Approximate values from a learned model for possibly hypothetical materials (not simulated directly):

When K2Th6O13 in C2/m (temperature: 300) is calculated with ML-r2SCAN, the direction-averaged phonon thermal conductivity of the isotopically pure crystal at 300 K from the Boltzmann transport equation with r2SCAN is 4.4 W/m-K.